Predictions of a model fitted to DFT for known or invented materials.

Ti4Al6NiPd2 (Pnma)
functional: ML-r2SCAN
logarithmic volume derivative of the magnetic moment: 3.06